Machine-learning estimates, not calculations

Within estimated r2SCAN+rVV10, the TaIr<sub>3</sub> (110)/rhombohedral MoS<sub>2</sub> (0001) interface (remark: this method failed a lab check: work of separation) is found to have a work of separation per unit area of 2 J/m2.
Within estimated r2SCAN+rVV10, the RbAgO (110)/KSmS<sub>2</sub> (0001) interface is found to have a work of separation per unit area of 0.4 J/m2.
the MgCu<sub>2</sub> (100)/ZnF<sub>2</sub> (100) interface was studied in estimated r2SCAN+rVV10 (remark: this method failed a lab check: work of separation), where its work of separation per unit area equals 2 J/m2.
Within estimated r2SCAN+rVV10, the CoGe (001)/Gd<sub>2</sub>BiO<sub>2</sub> (101) interface is found to have a work of separation per unit area of 2 J/m2.
Within estimated r2SCAN+rVV10, the AlB<sub>2</sub> (10-12)/NdBO<sub>3</sub> (011) interface (remark: this method failed a lab check: work of separation) is found to have a work of separation per unit area of 1.2 J/m2.
the CaNb<sub>2</sub>O<sub>6</sub> (100)/NaNO<sub>3</sub> (11-20) interface was studied in estimated r2SCAN+rVV10, where its work of separation per unit area equals 0.5 J/m2.
Within estimated r2SCAN+rVV10, the YSi (111)/Nb<sub>2</sub>O<sub>5</sub> (001) interface (remark: this method failed a lab check: work of separation) is found to have a work of separation per unit area of 1.5 J/m2.
the ZrH<sub>2</sub> (112)/tetragonal BaTiO<sub>3</sub> (110) interface was studied in estimated r2SCAN+rVV10 (remark: this method failed a lab check: work of separation), where its work of separation per unit area equals 1.9 J/m2.
P6/mmm YGa2(0001) on P42/nmc ZrO2(001) was studied in estimated r2SCAN+rVV10 (remark: this method failed a lab check: work of separation), where its work of separation per unit area equals 2.2 J/m2.
Within estimated r2SCAN+rVV10, the Ta-terminated 211 MAX-type Ta<sub>2</sub>AlC (0001)–Cd (0001) interface (remark: this method has passed no lab check, and failed one on pairs that react) is found to have an interface separation energy of 3.1 J/m2.
R-3m RbYS2(10-14) on R-3m SrZrN2(10-14) was studied in estimated r2SCAN+rVV10, where its work of separation per unit area equals 0.6 J/m2.
Within estimated r2SCAN+rVV10, the Sr<sub>3</sub>SnO (100)/CuBr (110) interface (remark: this method failed a lab check: work of separation) is found to have a work of separation per unit area of 1.3 J/m2.
Within estimated r2SCAN+rVV10, the β-YF3-type YF<sub>3</sub> (001)–TiAl (101) interface (remark: this method failed a lab check: a work of adhesion's change between two substrates) is found to have an interface separation energy of 0.7 J/m2.
the Bi<sub>2</sub>Ru<sub>2</sub>O<sub>7</sub> (100)/YRh<sub>2</sub> (100) interface was studied in estimated r2SCAN+rVV10, where its work of separation per unit area equals 4.5 J/m2.
I-42d CuAlTe2(001) on R-3m RbNdO2(0001) was studied in estimated r2SCAN+rVV10, where its work of separation per unit area equals 0.5 J/m2.
Within estimated r2SCAN+rVV10, P-6m2 ZrTe(10-11) on I4/m Hf5Te4(110) is found to have a work of separation per unit area of 1.6 J/m2.